Machine-learning estimates, not calculations

Within surrogate r²SCAN+rVV10, Al (100) on a Rh2P (100) substrate is found to have a W_sep of 6.05 J m-2.
Within surrogate r²SCAN+rVV10, Bi3Se4 (0001) on a CaCN2 (01-12) substrate (remark: this method failed a lab check: work of separation) is found to have a W_sep of 0.29 J m-2.
Within surrogate r²SCAN+rVV10, K2Te (111) on a trigonal GeO2 (10-10) substrate is found to have a W_sep of 1.13 J m-2.
Fm-3m LiBr(100) on P-3m1 La2O2S(01-11) was studied in surrogate r²SCAN+rVV10, where its W_sep equals 0.64 J m-2.
CoGe (001) on a TaB2 (0001) substrate was studied in surrogate r²SCAN+rVV10, where its W_sep equals 4.33 J m-2.
Zr2Se (110) on a Hf2Te (100) substrate was studied in surrogate r²SCAN+rVV10, where its W_sep equals 2.16 J m-2.
Within surrogate r²SCAN+rVV10, I41/amd YVO4(110) on P42/mnm MgF2(100) is found to have a W_sep of 0.84 J m-2.
Ca (111) bonded to rutile-structured GeO2 (100) was studied in surrogate r²SCAN+rVV10 (remark: this method failed a lab check: a work of adhesion's change between two substrates), where its W_sep equals 2.45 J m-2.
Be (0001) on a Ta5B6 (010) substrate was studied in surrogate r²SCAN+rVV10, where its W_sep equals 4.62 J m-2.
Within surrogate r²SCAN+rVV10, P6/mmm ZrB2(10-11) on Imma BaAg2(112) is found to have a W_sep of 1.78 J m-2.
Within surrogate r²SCAN+rVV10, P41212 Ti5Si4(101) on Pm-3m LuPd(100) is found to have a W_sep of 3.28 J m-2.
Cu (110) on a CuInTe2 (110) substrate was studied in surrogate r²SCAN+rVV10 (remark: this method failed a lab check: work of separation), where its W_sep equals 1.73 J m-2.